{"formula": "PbHfO3/LaAl0.25Sc0.75O3 heterojunction on SrTiO3(001)", "xc": "an ML model of a dielectric-dependent hybrid + spin-orbit coupling", "remark": "this method failed a lab check", "VBO (first layer − the second layer) [eV]": 0.82}
{"formula": "BiScO3/Ba0.5Pb0.5TiO3 heterojunction on BiScO3(001)", "xc": "an ML model of a dielectric-dependent hybrid + spin-orbit coupling", "remark": "this method failed a lab check", "VBO (first layer − the second layer) [eV]": 0.03}
{"formula": "CaZrO3/PbHf0.5Ge0.5O3 heterojunction on SrTiO3(001)", "xc": "an ML model of a dielectric-dependent hybrid + spin-orbit coupling", "remark": "this method failed a lab check", "VBO (first layer − the second layer) [eV]": -1.14}
{"formula": "β-Al0.5In0.5GaO3/β-Al1.5In0.5O3 on β-Al0.75Ga1.25O3(001)", "xc": "an ML model of a dielectric-dependent hybrid + spin-orbit coupling", "remark": "this method failed a lab check", "VBO (first layer − the second layer) [eV]": 0.50}